compound & symmetry & system & method & remark & result \\
\hline
AgInSe2 & P-4m2 & (111) surface & ML-r2SCAN & - & ionization energy 5.62 eV \\
GaAs$_{1-x}$Sb$_x$ (x = 0.5)–GaAs$_{1-x}$Sb$_x$ (x = 0.875) heterointerface (substrate: AlSb(110)) & - & - & ML-HSE06 + SOC & this method failed a lab check & electron barrier from the first layer into the second 0.38 eV \\
Pnna BiTaO4(010) on Pnma LaAsTe(100) & - & - & ML-r²SCAN+rVV10 & this method failed a lab check & work of separation 1.44 J/m² \\
Sr$_2$HgI$_4$ & R-3m & - & ML-r²SCAN+rVV10 & - & hole mass 2.53 m_e \\